# ML estimates for materials that may not exist (not first-principles results)

InMg2Zn3 in P-3m1 was studied in ML-r2SCAN, where its volume-normalised absorption cross-section of a small spherical particle in water over 400–700 nm equals 5.2 μm²/μm³.
Within ML-r2SCAN+rVV10 with HSE06 band edges, a Eu dopant on a Ca site (Eu_Ca) in As2Ca2Mg in Cmc21 (growth conditions most conducive to defect formation) (remark: further charges may be stable) is found to have a formation energy (charge 0, Fermi level at VBM) of 0.3 eV.